Machine-learning estimates, not calculations

When CsH(100) [Fm3̄m] grown on Li₃Sb(110) [Fm3̄m] is calculated with ML-r2SCAN+rVV10, the work of interfacial separation is 0.52 J/m2.
We ran ML-r2SCAN+rVV10 on PtIn₂(111) [Fm3̄m] grown on RbLuS₂(101̄4) [R3̄m] (remark: this method failed a lab check: work of separation) and found that its work of interfacial separation is 0.61 J/m2.
We ran ML-r2SCAN+rVV10 on Ba₃W₂O₉(011̄2) [R3̄c] grown on NbFeSb(110) [F4̄3m] and found that its work of interfacial separation is 1.12 J/m2.
We ran ML-r2SCAN+rVV10 on Ibam Ti6Ge5(011) on Cmcm YSi(010) and found that its work of interfacial separation is 2 J/m2.
When NbGe₂(0001) [P6₂22] grown on GaSb(111)A [F4̄3m] is calculated with ML-r2SCAN+rVV10 (remark: this method failed a lab check: work of separation), the work of interfacial separation is 1.44 J/m2.
We ran ML-r2SCAN+rVV10 on Pt₂Ge(101̄0) [P6̄2m] grown on YAg(110) [Pm3̄m] and found that its work of interfacial separation is 3.5 J/m2.
We ran ML-r2SCAN+rVV10 on Fd-3m MgAl2O4(100) on P4/nmm ThOSe(001) and found that its work of interfacial separation is 1.79 J/m2.
We ran ML-r2SCAN+rVV10 on P4/mbm Mo3B2(100) on I41/amd YSi2(001) and found that its work of interfacial separation is 3.92 J/m2.
We ran ML-r2SCAN+rVV10 on Ru(101̄1) [P6₃/mmc] grown on V₃Sb(110) [Pm3̄n] and found that its work of interfacial separation is 6.1 J/m2.
When PtSn₂(110) [Fm3̄m] grown on BeSe(110) [F4̄3m] is calculated with ML-r2SCAN+rVV10 (remark: this method failed a lab check: work of separation), the work of interfacial separation is 0.32 J/m2.
We ran ML-r2SCAN+rVV10 on Pa(101) [I4/mmm] grown on ZrH₂(112) [I4/mmm] and found that its work of interfacial separation is 2.77 J/m2.
We ran ML-r2SCAN+rVV10 on CaTiO₃(010) [Pnma] grown on BaTiO₃(110) [P4mm] and found that its work of interfacial separation is 0.86 J/m2.
We ran ML-r2SCAN+rVV10 on TiN(100) [Fm3̄m] grown on SrS₂(112) [I4/mcm] (remark: this method failed a lab check: work of separation) and found that its work of interfacial separation is 0.99 J/m2.
We ran ML-r2SCAN+rVV10 on SiC(110) [F4̄3m] grown on Cu₂SiSe₃(010) [Cc] and found that its work of interfacial separation is 1.54 J/m2.
When Ga₂O₃(0001) [R3̄c] grown on ZrS₂(0001) [P3̄m1] is calculated with ML-r2SCAN+rVV10, the work of interfacial separation is 0.4 J/m2.
We ran ML-r2SCAN+rVV10 on PtTe(0001) [R3̄m] grown on HgCdTe₂(001) [P4̄m2] [zincblende (100)] (remark: this method failed a lab check: work of separation) and found that its work of interfacial separation is 0.34 J/m2.